Predictions of a model fitted to DFT for known or invented materials.

| crystal | space group | case | theory | remark | result |
|---|---|---|---|---|---|
| CrRhP(11-21) slab | No. 189 | - | ML-r2SCAN meta-GGA | - | E_vac − EF 4.55 eV |
| La3Sn7 on diamond(001) | - | - | ML-r²SCAN with HSE06 band edges | this method failed a lab check | Ec − EF at the interface 4.43 eV |
| YbIn2(11-22) slab | No. 191 | - | ML-r2SCAN meta-GGA | - | surface formation energy 0.79 J m⁻² |
| niobium aluminum oxide glass (Al/(Nb+Al) = 0.17) | - | - | ML-r²SCAN+rVV10 | a learned potential made the glass | ρ 4.05 g/cm^3 |
| dicalcium silicide | No. 62 | P substituting for Si | ML-HSE06 hybrid DFT | further charges may be stable | (+1/0) thermodynamic transition level above the valence band edge 0.69 eV |
| Ba5Nb5O14 | No. 10 | - | ML-HSE06 hybrid DFT | - | estimated E_gap 0.00 eV |
| Te2Ti2ReIn(111) slab | No. 123 | - | ML-DFT (PBEsol) | - | E_vac − EF 4.11 eV |
| Al-Si-O-N glass (cation ratio Al:Si = 59:41, N/(N+O) = 0.24) | - | - | ML-r²SCAN+rVV10 | a learned potential made the glass | energy of formation from the elements -2.59 eV atom⁻¹ |